Compound & Space group & System & Functional & Remark & Result \\
\hline
Hf$_{14}$Mg$_{13}$ & Im-3m, cubic & - & ML-r2SCAN & - & imaginary part of the dielectric constant due to interband transitions at 0.5 eV 78 \\
HfP2Cu & I4/mmm & - & ML-r2SCAN & - & reflectance at a wavelength of 650 nm 52.9 % \\
Rh8Ag & I4/mmm & - & ML-r2SCAN & - & mass density 12.2 g/cm³ \\
V2Fe2Ni & Cmcm & - & ML-r2SCAN & - & total magnetic moment per atom 0.460 μ_B/atom \\
Mg$_4$Se$_3$S & R-3m, rhombohedral & sulfur on the magnesium site (S$_{Mg}$), in the growth that favours it most & ML-r2SCAN with HSE06 band edges & further charges may be stable & ΔE$_f$(q = +2) with the Fermi energy at the VBM 1.21 eV \\
NPO$_5$ & P2$_1$2$_1$2$_1$, orthorhombic & - & ML-r2SCAN & - & largest shear component of the piezoelectric strain tensor 4.5 pC/N \\
Rh$_2$SrGe & Cmcm, orthorhombic & - & ML-r2SCAN & - & optical absorption per unit volume of a small spherical particle in water between 700 and 1350 nm 5.31 μm²/μm³ \\
Zn$_2$OTe & P4$_3$, tetragonal & - & ML-r2SCAN+rVV10 & - & mass density 5.93 g/cm³ \\
In$_6$PdRh & Fmmm, orthorhombic & - & ML-r2SCAN & - & imaginary part of the dielectric constant due to interband transitions at 1.25 eV 30.0 \\
P$_5$Ge$_3$ & I4/mcm, tetragonal & - & ML-r2SCAN & - & atomisation energy per atom 3.51 eV per atom \\
Si$_{10}$Bi$_7$As$_3$O$_{30}$ & P-1, triclinic & - & ML-r2SCAN & - & formation energy per atom including spin-orbit coupling -2.21 eV per atom \\
Pb3Sc4O8 & P-62m & - & ML-r2SCAN & - & D(E$_F$) 0.089 per eV per atom \\